Properties predicted by machine learning for known or invented materials (not simulated directly).

formula  symmetry  functional  VB spin splitting [meV]
C17H16BrNO2  P21  ML-r2SCAN + spin-orbit coupling  0.02
Cs2Rb2BeAs2  R-3m  ML-r2SCAN + spin-orbit coupling  0.00
P4H23C16Cl5O2  Cmc21  ML-r2SCAN + spin-orbit coupling  0.03
SrC4O4  I41/amd  ML-r2SCAN + spin-orbit coupling  0.00
C10H14Cl2Bi2O2Pd  P-1  ML-r2SCAN + spin-orbit coupling  0.00
Hg20H23N3Te6S2  P1  ML-r2SCAN + spin-orbit coupling  20.59
Cu3AuS2  R-3m  ML-r2SCAN + spin-orbit coupling  0.00
Na2TiCuBiW3O14  C2/c  ML-r2SCAN + spin-orbit coupling  0.00